Task: estimate the ML-r2SCAN+rVV10 result for amorphous arsenic-tellurium (7 at.% As and 93 at.% Te) (remark: a learned potential made the glass).
Answer: energy of formation from the elements 0.13 eV per atom